Predictions of a model fitted to DFT for materials that may not exist (not simulated directly)

compound	symmetry	functional	predicted band gap [eV]
Ca2CoO4	Immm	ML-r2SCAN+U	0.00
Cr11Co4	P42/mnm	ML-r2SCAN meta-GGA	0.00
La4RhS	C2/c	ML-r2SCAN meta-GGA	0.00
LiRhSiO4	Pnma	ML-r2SCAN meta-GGA	1.84